These calculated values have been blurred a little, so none is exact

- m-HfO2, Sn-vacancy pair (Sn(Hf)–V(Hf)): approximate HSE (remark: the host may rearrange around Sn_Hf–v_Hf(-1); the host may rearrange around Sn_Hf–v_Hf(-2); Sn_Hf–v_Hf can rearrange into a lower defect) transition level above valence band (-1/-2) 2.42 eV